Approximate values from a learned model for real and hypothetical materials:

Q: What does ML-r2SCAN give for Ba$_2$GdInO$_5$ (Cmc2$_1$)?
A: The binding energy of the electron polaron is 106 meV.

Task: estimate the ML-r2SCAN result for gallium niobate (GaNbO$_4$) (C2/m).
Answer: binding energy of the electron polaron 313 meV

Task: estimate the ML-r2SCAN result for H$_2$PbO$_2$ (P$\bar{1}$).
Answer: binding energy of the electron polaron 122 meV

Task: estimate the ML-r2SCAN result for BaGe$_2$B$_2$O$_8$ (P2$_1$).
Answer: binding energy of the electron polaron 158 meV

Task: estimate the ML-r2SCAN result for strontium peroxide (SrO$_2$) (C2/c).
Answer: binding energy of the electron polaron 207 meV

Q: What does ML-r2SCAN give for CsMg$_4$SbTe$_3$ (P$\bar{3}$m1)?
A: The binding energy of the electron polaron is 24 meV.

Q: What does ML-r2SCAN give for La$_4$O$_4$Se$_3$ (Amm2)?
A: The binding energy of the electron polaron is 55 meV.

Q: What does ML-r2SCAN give for ZnGa$_2$GeN$_4$ (I$\bar{4}$2m)?
A: The binding energy of the electron polaron is 38 meV.

Q: What does ML-r2SCAN give for Lu$_8$ScZn$_2$AgO$_{15}$ (P1)?
A: The binding energy of the electron polaron is 154 meV.

Q: What does ML-r²SCAN+rVV10 and r²SCAN give for Ba$_4$Sr$_3$Te$_4$As$_6$P$_2$ (Cc)?
A: The binding energy of the electron polaron is 18 meV.

Task: estimate the ML-r2SCAN result for Ca2AlIn5Ni2O13 (Imma).
Answer: binding energy of the electron polaron 87 meV

Task: estimate the ML-r2SCAN result for Ca$_3$Ga$_2$N$_4$ (Pm$\bar{3}$m).
Answer: binding energy of the electron polaron 57 meV